La6SbZr2S3 (C2/m) by ML-r2SCAN+rVV10 => interband ε2 (1 eV) 29
Sr2AuPd7 (P4mm) by ML-r²SCAN => interband ε2 (1 eV) 32
monoclinic Hf2Sb3Te (Cm, #8) by ML-r2SCAN+rVV10 => interband ε2 (1 eV) 17
orthorhombic La4MgSi10Pd12Ru6Au3 (Ibam, #72) by ML-r²SCAN => interband ε2 (1 eV) 32